Machine-learning estimates, not calculations

1. cubic potassium hexachloropalladate(IV) (100) with a rhombohedral Pt2Te3(0001) overlayer: ML-r2SCAN+rVV10 (remark: this method failed a lab check: work of separation) work of interfacial separation 0.18 J/m2
2. cubic YMg(110) with a fcc copper(100) overlayer: ML-r2SCAN+rVV10 work of interfacial separation 2.71 J/m2
3. D03 triiron aluminide (110) with an orthorhombic Cu3Sn(021) overlayer: ML-r2SCAN+rVV10 work of interfacial separation 3.23 J/m2
4. hexagonal aluminum nitride (11-20) with an orthorhombic Nb2B3(010) overlayer: ML-r2SCAN+rVV10 (remark: this method failed a lab check: work of separation) work of interfacial separation 2.45 J/m2
5. orthorhombic zinc silicon nitride (100) with a hexagonal gallium nitride (10-10) overlayer: ML-r2SCAN+rVV10 work of interfacial separation 4.28 J/m2
6. loellingite iron diarsenide (010) with a layered lithium niobite (0001) overlayer: ML-r2SCAN+rVV10 work of interfacial separation 0.89 J/m2
7. rhombohedral ferric oxide (0001) with a trigonal Sb2Te(0001) overlayer: ML-r2SCAN+rVV10 (remark: this method failed a lab check: work of separation) work of interfacial separation 0.68 J/m2
8. copper(001)/α-MoB-type molybdenum monoboride (110): ML-r2SCAN+rVV10 (remark: this method has passed no lab check, and failed one on pairs that react) work of separation (WoS) 3.33 J/m2
9. silver(001)/zirconia(111) (baddeleyite type): ML-r2SCAN+rVV10 (remark: this method failed a lab check: a work of adhesion's change between two substrates) work of separation (WoS) 0.69 J/m2
10. P63/mmc MnBi(10-10) on Pm-3m FeCo(110): ML-r2SCAN+rVV10 work of interfacial separation 2.42 J/m2
11. F-43m ZnS(100) on P-43m Cu3NbS4(100): ML-r2SCAN+rVV10 work of interfacial separation 1.11 J/m2
12. R-3 La4Ti3O12(10-14) on Pc Ag2ZnSiO4(010): ML-r2SCAN+rVV10 work of interfacial separation 1.28 J/m2
13. hexagonal titanium(0001) with a monoclinic Pd7Se2(10-1) overlayer: ML-r2SCAN+rVV10 work of interfacial separation 4.61 J/m2
14. hexagonal potassium arsenide (10-11) with a monoclinic Pd5B2(201) overlayer: ML-r2SCAN+rVV10 (remark: this method failed a lab check: work of separation) work of interfacial separation 1.37 J/m2
15. cubic lead sulfide (110) with a cubic barium fluoride (110) overlayer: ML-r2SCAN+rVV10 work of interfacial separation 0.53 J/m2
16. Pm-3m FeCo(110) on Im-3m Ta(110): ML-r2SCAN+rVV10 work of interfacial separation 5.23 J/m2
17. P4/nmm TaMoN(001) on P-3m1 Ta2C(0001): ML-r2SCAN+rVV10 work of interfacial separation 3.11 J/m2
18. titanium disilicide (010) (Fddd) with a NaCl-type thorium monoselenide (100) overlayer: ML-r2SCAN+rVV10 work of interfacial separation 1.79 J/m2
19. monazite-type lanthanum vanadate (001) with a cubic LaPb3(100) overlayer: ML-r2SCAN+rVV10 (remark: this method failed a lab check: work of separation) work of interfacial separation 1.21 J/m2
20. trigonal discandium carbide (01-11) with an AlB2-type ThNi2(10-11) overlayer: ML-r2SCAN+rVV10 work of interfacial separation 2.36 J/m2
21. orthorhombic YCuS2(100) with a trigonal SrZn2P2(10-11) overlayer: ML-r2SCAN+rVV10 work of interfacial separation 0.53 J/m2
22. tetragonal bismuth oxychloride (001) with an oP10-CrB4(101) overlayer: ML-r2SCAN+rVV10 (remark: this method failed a lab check: work of separation) work of interfacial separation 0.7 J/m2
23. cubic lanthanum nitride (100) with a marcasite-type nickel diantimonide (010) overlayer: ML-r2SCAN+rVV10 (remark: this method failed a lab check: work of separation) work of interfacial separation 1.11 J/m2
24. tetragonal Sr2ZnN2(110) with an AuCu3-type TmIn3(111) overlayer: ML-r2SCAN+rVV10 (remark: this method failed a lab check: work of separation) work of interfacial separation 1.16 J/m2
25. cubic titanium nitride (100) with an orthorhombic ditungsten carbide (101) overlayer: ML-r2SCAN+rVV10 work of interfacial separation 3.28 J/m2
26. Pnma PtSi(100) on Fm-3m Rh(111): ML-r2SCAN+rVV10 work of interfacial separation 4.07 J/m2
27. cubic ZrRu(100) with an orthorhombic YGe(111) overlayer: ML-r2SCAN+rVV10 work of interfacial separation 3.46 J/m2
28. tetragonal AlInAs2(001) [zincblende (100)] with a cubic iron(II,III) oxide (100) overlayer: ML-r2SCAN+rVV10 (remark: this method failed a lab check: work of separation) work of interfacial separation 1.06 J/m2
29. platinum(111)/zirconia(111) (baddeleyite type): ML-r2SCAN+rVV10 (remark: this method failed a lab check: a work of adhesion's change between two substrates) work of separation (WoS) 1.24 J/m2
30. I4/mmm In(001) on R-3m Sr2NBr(0001): ML-r2SCAN+rVV10 (remark: this method failed a lab check: work of separation) work of interfacial separation 0.26 J/m2
31. chalcopyrite magnesium germanium phosphide (100) with an orthorhombic indium monosulfide (101) overlayer: ML-r2SCAN+rVV10 work of interfacial separation 0.92 J/m2
32. hexagonal AuSn(10-10) with a cubic titanium carbide (100) overlayer: ML-r2SCAN+rVV10 work of interfacial separation 1.27 J/m2